# Output of a DFT surrogate for possibly hypothetical materials

Q: What does ML-r²SCAN+U give for orthorhombic VTl2Nb6Br9Cl9 in Pmm2?
A: The speed of longitudinal sound waves is 3.02 km s⁻¹.